# A fitted model's guesses (not first-principles results)

Calculations on orthorhombic MgZn₂Cl₆ (#59) with ML-r2SCAN and r2SCAN+rVV10 yield an ε_∞ of 2.85.
Calculations on orthorhombic Rb₂AuBi (#63) with ML-r2SCAN and r2SCAN+rVV10 yield an ε_∞ of 7.40.
Calculations on DyVO4 (I41/amd) with ML-DFT (r2SCAN) yield an ε_∞ of 4.00.
Calculations on monoclinic Bi₂P₄O₁₃ (#15) with ML-hybrid DFT (HSE06) yield an ε_∞ of 3.05.
With ML-r2SCANh, we obtain for monoclinic SmLu₃Al₂O₉ (#14) an ε_∞ of 3.66.
Calculations on monoclinic K₁₂RbLiB₄Se₁₂F₂ (#4) with ML-DFT (r2SCAN) yield a clamped-ion permittivity ε_∞ computed with the r2SCAN functional of 3.19.
With ML-DFT (r2SCAN), we obtain for orthorhombic MgSnO₃ (#62) an ε_∞ of 3.79.
Calculations on orthorhombic FeZnS₂ (#33) with ML-hybrid DFT (HSE06) yield an ε_∞ of 5.75.
With ML-DFT (r2SCAN), we obtain for rhombohedral SrInAlO₄ (#148) an ε_∞ of 3.00.
With ML-hybrid DFT (HSE06), we obtain for monoclinic Li₁₀Al₃Co₂S₂O₉ (#4) an ε_∞ of 3.20.
With ML-r2SCAN and r2SCAN+rVV10, we obtain for La12SnGe4S28 (P1) an ε_∞ of 6.55.
Calculations on monoclinic SrBiO₃ (#12) with ML-DFT (r2SCAN) yield an ε_∞ of 7.14.